Machine-learning estimates for known or invented materials

crystal & functional & valence offset (film less substrate) [eV] \\
\hline
Pnnm FeSe2(001) on P63/mmc GaSe(0001) & ML-r2SCAN+rVV10 with HSE06 band edges & 0.06 \\
KTaO$_3$(110) (Pm$\bar{3}$m)/HfO$_2$(100) (Pca2$_1$) interface & ML-r2SCAN+rVV10 with HSE06 band edges & 0.04 \\
CoF$_2$(100) (P4$_2$/mnm)/BaTiO$_3$(100) (Amm2) interface & ML-r2SCAN+rVV10 with HSE06 band edges & 0.34 \\
P63/mmc GaSe(0001) on I4/mmm K2HgO2(001) & ML-r2SCAN+rVV10 with HSE06 band edges & -0.83 \\
PbTiO$_3$(110) (Pm$\bar{3}$m)/AlInAs$_2$(100) (P$\bar{4}$m2) [zincblende (110)] interface & ML-r2SCAN+rVV10 with HSE06 band edges & -2.29 \\
LaTaO$_4$(001) (P2$_1$/c)/Al$_2$O$_3$(0001) (R$\bar{3}$c) interface & ML-r2SCAN+rVV10 with HSE06 band edges & 0.33 \\
LaAlO$_3$(10$\bar{1}$4) (R$\bar{3}$c)/Bi$_2$GeO$_5$(100) (Cmc2$_1$) interface & ML-r2SCAN+rVV10 with HSE06 band edges & 0.06 \\
Te(10$\bar{1}$0) (P3$_1$21)/BaSrTi$_2$O$_6$(100) (I4mm) [perovskite (110)] interface & ML-r2SCAN+rVV10 with HSE06 band edges & 2.48 \\
Fm-3m NaI(100) on C2/m Y2Si2O7(110), fit 2 & ML-r2SCAN+rVV10 with HSE06 band edges & 1.78 \\
SrMg$_2$N$_2$(0001) (P$\bar{3}$m1)/Al$_2$O$_3$(01$\bar{1}$2) (R$\bar{3}$c) interface, fit 2 & ML-r2SCAN+rVV10 with HSE06 band edges & 2.79 \\
SnO$_2$(110) (P4$_2$/mnm)/La$_2$O$_2$Te(103) (I4/mmm) interface, fit 2 & ML-r2SCAN+rVV10 with HSE06 band edges & -2.96 \\
Ta$_2$O$_5$(110) (C2/c)/SiGe(110) (F$\bar{4}$3m) interface & ML-r2SCAN+rVV10 with HSE06 band edges & -3.81 \\